Surrogate-model predictions

## Ag(110) (Fm$\bar{3}$m)/AlN(0001)A (P6$_3$mc)
ML-estimated r2SCAN+rVV10 results
remark: this method failed a lab check: work of separation
work of interfacial separation: 1.41 J m-2

## SrAs(10$\bar{1}$0) (P$\bar{6}$2m)/Ge$_3$N$_4$(10$\bar{1}$0) (P31c)
ML-estimated r2SCAN+rVV10 results
work of interfacial separation: 2.94 J m-2